Estimates, from a fitted model

Columns: ML-estimated incompressibility [GPa]; ML-estimated temperature of fusion [K]; ML-estimated room-temperature thermal conductivity [W/(m K)]; ML-estimated hardness [GPa]; ML-estimated Debye θ [kelvin]
hafnium magnesium nitride (Hf9Mg3N14) = 207 2700 7.2 22.2 503
titanium rhenium carbide (Ti2ReC2) = 263 2600 25.4 14.3 558
LaCd3 = 53 1100 24.7 1.57 193
manganese phosphide (MnP2) = 137 1400 13.6 11.8 709
LuAg2AsS5 = 45.9 1000 0.53 1.98 211
Rb2SeBr6 = 16.1 880 0.56 0.79 138
Si0.5Sn0.5S2 = 20.3 1100 2.31 2.20 230
nickel zirconium oxide (Ni2Zr6O11) = 179 2100 3.35 14.4 499
strontium niobium gallium oxide (SrNbGaO5) = 110 1700 2.01 6.4 420
titanium niobium indium nitride (TiNbInN) = 171 2000 15.7 4.39 408
Ta3Ge = 200 2500 11.6 9.4 257
BaNiGe2O6 (C2/c, #15) = 90 1700 2.63 6.1 387
BC2 = 156 2000 85 25.7 968
Sr6SiNiC4 = 51 1500 1.93 3.78 280
Tb5Ti5O17 = 203 2200 2.13 12.2 530
zinc chromium oxide (ZnCrO3) = 181 1600 3.91 9.9 518
barium molybdenum sulfide (BaMoS4) = 30.2 1300 1.77 1.49 197
In4Se13 = 22.6 820 1.11 1.06 161
scandium telluride (ScTe13) = 25.9 750 4.46 0.96 159
Ti(CaO2)2 = 139 2100 3.25 7.0 612
rubidium magnesium chloride (Rb2MgCl4) = 23.1 860 1.13 0.500 222
terbium ruthenium oxide (Tb2Ru2O7) = 197 2000 3.93 14.5 475
Mg(ZnAs)2 = 62 1400 2.41 2.36 298
Cd13Te3Se10 = 50.0 1400 3.12 0.83 175
Zr-Hf compound Zr0.95Hf0.05 = 93 1900 18.6 1.68 271
Mg-Li compound Mg54Li17 = 30.5 810 115 0.52 412
iron osmium phosphide (Fe1.94Os0.06P) = 177 1500 4.89 8.8 501
Lu3ZrP3O14 = 162 2000 4.49 8.7 482
magnesium iron oxide (Mg0.32Fe0.68O) = 154 1800 6.2 6.2 573
PrTe3Tm = 51 1700 0.93 1.82 191
Y0.85Co0.15Rh3Ge = 179 1700 8.6 6.8 327
BN0.85As0.15 = 190 1700 58 33.5 1052